Rough figures, taken from calculations and perturbed at random

Calculations on the Zr_Hf-Li_i complex in monoclinic HfO2 with approximate HSE06 (remark: some electrons of Zr_Hf–Li_i(-1) may be the host's own; some electrons of Li_i(-1) may be the host's own) yield an energy released by the reaction Zr_Hf(0) + Li_i(-1) → Zr_Hf–Li_i(-1) of 0.17 eV. With approximate HSE06, we obtain for the 1NN complex of N at a site normally held by O with P at a site normally held by Si in ZrSiO4 (I41/amd) (remark: N_O–P_Si(+5) may not be converged; the host may rearrange around N_O–P_Si(+5); the host may rearrange around N_O(+4)) a binding energy for N_O(+4) + P_Si(+1) → N_O–P_Si(+5) of -1.98 eV. With approximate HSE06, we obtain for Be on B's site next to a vacancy of B in bulk hexagonal BN (remark: Be_B–v_B can rearrange into a lower defect; v_B can rearrange into a lower defect) a defect-pair binding energy for Be_B(-1) + v_B(0) → Be_B–v_B(-1) of 1.8 eV. With approximate HSE06, we obtain for the La_Zr substitutional defect next to the C-on-O substitution in Hf0.5Zr0.5O2 in hafnia's polar orthorhombic form, with Hf and Zr in alternate (001) planes an association energy for C_O(+1) + La_Zr(-1) → C_O–La_Zr(0) of 0.97 eV. With approximate HSE06, we obtain for the nearest-neighbour pair of a single C atom replacing As and C occupying one As site in c-BAs a binding energy evaluated at the conduction band's bottom of -0.45 eV. Calculations on a complex of P occupying one Si site and N occupying one O site at nearest-neighbour separation in hafnon, HfSiO4 with approximate HSE06 (remark: N_O–P_Si(+6) may not be converged; the host may rearrange around N_O–P_Si(+6); N_O(+5) may not be converged; the host may rearrange around N_O(+5)) yield a binding energy (positive if they attract) (N_O(+5) + P_Si(+1) → N_O–P_Si(+6)) of -1.47 eV. With approximate HSE06, we obtain for a single F atom replacing C as a nearest neighbour of B on the C sublattice in 4H-SiC a binding energy (positive if they attract) (Fermi level at the valence band's top) of 0.87 eV. With approximate HSE06, we obtain for Si on Ga's site next to a vacancy of Ga in wurtzite GaN (P63mc) a stabilization energy of the pair in Si_Ga(+1) + v_Ga(-2) → Si_Ga–v_Ga(-1) of 1.08 eV. With approximate HSE06, we obtain for a Si atom occupying an In site next to interstitial O in bixbyite In2O3 a fixed-charge binding energy for Si_In(+1) + O_i(0) → Si_In–O_i(+1) of 0.59 eV. Calculations on a bismuth atom occupying a germanium site paired with a fluorine atom at an interstitial site in germanium with approximate HSE06 yield a binding energy (positive if they attract) (between neutral defects) of 1.52 eV. With approximate HSE06, we obtain for the first-neighbour pair formed by one Li atom in place of a host Zn atom and substitutional W on the In site in InGaZnO4 (P2/m) (an ordered alloy) (remark: W_In(+3) may not be converged) a complex binding energy for total charge +2 of 1.34 eV. With approximate HSE06, we obtain for a complex of N replacing a Si atom and substitutional Zn on the Si sublattice in silicon a binding energy for E_F pinned at the conduction band's bottom of 1.43 eV. With approximate HSE06, we obtain for a vacant Al site beside Hf in place of one Al atom in wurtzite AlN (P63mc) (remark: v_Al can rearrange into a lower defect) a binding energy (positive if they attract) (Fermi level at mid-gap) of 1.99 eV. Calculations on B on Mg's site next to Sc on Mg's site in rock-salt MgO with approximate HSE06 yield a binding energy (positive if they attract) (B_Mg(+1) + Sc_Mg(+1) → B_Mg–Sc_Mg(+2)) of 0.15 eV. Calculations on zirconium replacing a scandium atom beside zirconium replacing a scandium atom in bixbyite Sc2O3 with approximate HSE06 yield a binding energy (Fermi level at mid-gap) of -0.26 eV.